A fitted model's guesses (not calculations).

At the ML-r2SCAN+rVV10 level, amorphous Zn₀.₈₅Te₀.₁₂Si₀.₀₃Ox (remark: a learned potential made the glass) shows a Young modulus of 81 GPa.
According to ML-r2SCAN+rVV10 with HSE06 band edges, platinum (001) on magnesium titanate (101̄4) has a Schottky barrier Φ_n of 1.87 eV.
At the ML-r2SCAN+rVV10 level, the (103) tetragonal InNaSe₄Si surface (I4̄, no. 82) shows a γ_surf of 0.51 J m-2.
At the ML-r²SCAN level, tetragonal Ag₄Se₄Si (I4̄, no. 82) shows a G of 12.6 GPa.
According to ML-r2SCAN+rVV10, tetragonal GaNbZr (I4/mmm, no. 139) has a predicted band gap of 0.00 eV.
At the ML-r2SCAN+rVV10 level, the (100) monoclinic S₂Sn₅ surface (C2/c, no. 15) shows a work function φ of 4.22 eV.
At the ML-r²SCAN level, orthorhombic F₅GdRb₂ (Pnma, no. 62) (for T = 300 K) shows a lattice thermal conductivity κ_l in the absence of isotopic disorder of 1.07 W/m·K.
At the ML-r2SCAN+rVV10 with HSE06 band edges level, the Pbca zinc monoantimonide (001)/P3̄m1 praseodymium oxysulfide (0001) heterointerface, lattice match 2 (remark: 4f levels left out) shows a VBM of ZnSb relative to Pr₂O₂S of 1.94 eV.
According to ML-r2SCAN+rVV10, tetragonal Ba₂P₄Si (I4̄2d, no. 122) (for T = 300 K) has a lattice thermal conductivity κ_l in the absence of isotopic disorder of 2.03 W/m·K.
According to ML-RPBE, the (110) orthorhombic Al₃GeSr₂ surface (Pmm2, no. 25) has a ΔE_ads(OOH) at the RPBE level of 1.72 eV.
At the ML-r2SCAN with HSE06's shift level, amorphous S₀.₆₁La₀.₂Ge₀.₁₃Se₀.₀₆ (remark: a learned potential made the glass; this method failed a lab check) shows a predicted optical band gap (Tauc) of 2.78 eV.
At the ML-r2SCAN with HSE06's shift level, amorphous Al22Sb10Se68 (remark: a learned potential made the glass; this method failed a lab check) shows a predicted optical band gap (Tauc) of 1.64 eV.
At the ML-r²SCAN level, monoclinic Cs₃F₇Sc (Cm, no. 8) shows a ΔE_f of -3.20 eV atom⁻¹.
According to ML-HSE, CsN2H5S2O6 (P212121) has a predicted band gap of 7.32 eV.
At the ML-r2SCAN+rVV10 level, amorphous Sr₀.₆₄Ge₀.₂₂Hf₀.₁₄O₁.₃₆ (remark: a learned potential made the glass) shows a density (d) of 5.16 g/cm3.
According to an ML model of a dielectric-dependent hybrid + SOC, β-Al1.25In0.5Ga0.25O3/β-Ga2O3 on β-Al0.75In0.25GaO3(−201) (remark: this method failed a lab check) has a VBM of β-Al₁.₂₅In₀.₅Ga₀.₂₅O₃ relative to β-Ga₂O₃ of 0.11 eV.
According to ML-r²SCAN, rhombohedral AlO₂₆V₁₂ (R3̄, no. 148) has a ΔE_f of -2.63 eV atom⁻¹.
According to ML-r²SCAN, Mg3In3Bi2 (Pbam) has a G of 7.8 GPa.
At the ML-r2SCAN+rVV10 level, amorphous Al₀.₃₃B₀.₂₉Si₀.₂₆Ba₀.₁₂O₁.₅₇ (remark: a learned potential made the glass) shows a density (d) of 2.86 g/cm3.
At the ML-r²SCAN level, cubic Fe₅PbPd₂Ru₂Sn₂ (F4̄3m, no. 216) shows a plasma frequency ω_p of 4.08 eV.
According to ML-HSE, amorphous Si₀.₄₅Y₀.₃₈Sr₀.₁₇O₁.₆₄ (remark: a learned potential made the glass) has a predicted band gap including tail states of 5.52 eV.
According to ML-HSE, orthorhombic O₇Sr₃Ti₂ (Ccce, no. 68) has a high-frequency dielectric constant of 4.52.
At the ML-r²SCAN level, the (001) surface of ZrFeAs2 (P4/nmm) shows a C adsorption energy (r2SCAN) of 3.04 eV.
According to ML-r2SCAN+rVV10, F4̄3m cadmium selenide (110) with a Fd3̄m LuRh₂ (110) overlayer (remark: this method failed a lab check) has a work of separation W_sep of 1.96 J m-2.